Estimates, from a fitted model

Columns: ML-estimated thermal conductivity [W/(cm K)]; ML-estimated bulk modulus [gigapascals]; ML-estimated formation enthalpy [eV/atom]
Ni1 P4 [C2/c] | 0.13 113 -0.32
SnTe<sub>0.73</sub>S<sub>0.27</sub> | 0.010 37.3 -0.36
Co1 Sb1 Se1 [Pbca] | 0.062 111 -0.35
Ag2 Mg1 S4 Sn1 | 0.009 51 -0.65
S12 Sc5 Y3 | 0.021 78 -2.26
Fe4 Ho1 Sb12 | 0.014 91 -0.20
Ge1 Hg4 Se6 | 0.0058 39.1 -0.26
F1 H2 O5 S1 Y1 | 0.018 61 -2.27
Au2 Cl3 Cs3 I6 | 0.0039 12.8 -0.96
Nd<sub>0.8</sub>Y<sub>0.2</sub>PO<sub>4</sub> | 0.031 128 -3.38
palladium(IV) chloride (PdCl<sub>4</sub>) | 0.033 15.7 -0.41
BaS3O10 | 0.014 25.9 -1.84
Li2 O6 Se1 Zr1 | 0.036 119 -2.22
In3 K1 O5 | 0.051 118 -1.89
B3 Ba4 Gd1 O10 | 0.015 82 -3.20
Sb9 Ta10 Ti1 Y1 | 0.039 127 -0.34
Cd<sub>0.58</sub>Sr<sub>0.42</sub>F<sub>2</sub> | 0.019 77 -3.15
Ag3 Na1 Se2 | 0.0036 43.2 -0.42
Ca<sub>2.96</sub>Sm<sub>1.04</sub>Bi<sub>3</sub> | 0.012 42.2 -1.05
Al<sub>1.64</sub>Ga<sub>0.36</sub>O<sub>3</sub> | 0.11 226 -3.26
K<sub>3</sub>TaS<sub>3.73</sub>Se<sub>0.27</sub> | 0.009 18.7 -1.43
K2PrIn4F17 | 0.013 55 -3.08
Al1 Ba3 N3 | 0.013 54 -0.93
Ag1 As1 Cd1 | 0.012 71 -0.08